Properties predicted by machine learning for real and hypothetical materials (not first-principles results)

| crystal | space group | system | method | remark | result |
|---|---|---|---|---|---|
| KScSe<sub>2</sub> | Imm2 | - | ML-r²SCAN+rVV10 | - | formation energy -1.84 eV per atom |
| interface of β-In<sub>0.25</sub>Al<sub>0.75</sub>GaO<sub>3</sub> with β-Ga<sub>1.5</sub>Al<sub>0.5</sub>O<sub>3</sub> grown on β-Al<sub>1.5</sub>In<sub>0.25</sub>Ga<sub>0.25</sub>O<sub>3</sub>(−201) | - | - | an ML model of a dielectric-dependent hybrid + spin-orbit coupling | this method failed a lab check | hole barrier from the first layer into the second 0.13 eV |
| O<sub>2</sub>Sn | Pm-3m | neutral Sn-site vacancy (VSn), Sn-rich | ML-r²SCAN | - | formation energy 11.09 eV |
| Ag<sub>2</sub>GaSnSr<sub>3</sub> | C2/m | - | ML-r²SCAN | - | predicted band gap 0.00 eV |
| silver(100) contact to 1L indium monoselenide | - | - | ML-r²SCAN+rVV10 | - | unrelaxed work of separation 0.60 J/m² |
| CaSe<sub>2</sub> | C2/m | - | ML-HSE | - | predicted band gap 1.18 eV |
| AlBa<sub>2</sub>Pt<sub>2</sub> | R-3m | - | ML-r²SCAN+rVV10 | - | plasma frequency 3.61 eV |
| Sc3AgN | Imma | (103) surface | ML-r²SCAN | - | work function 3.03 eV |
| CaSi2S5 | Cmce | (100) surface | ML-r²SCAN | - | ionization energy 6.53 eV |
| Ir<sub>4</sub>Ti<sub>5</sub>V<sub>3</sub>Zn<sub>4</sub> | Pmn2<sub>1</sub> | - | ML-r²SCAN | - | shear modulus 74 GPa |
| Li<sub>5</sub>O<sub>8</sub>SbSrZr | Cmcm | - | ML-r²SCAN | - | hole mass 2.38 m_e |
| amorphous Si79Y8B7Ir6 oxynitride with 25% N | - | - | ML-r²SCAN+rVV10 | a learned potential made the glass | formation energy -2.42 eV/atom |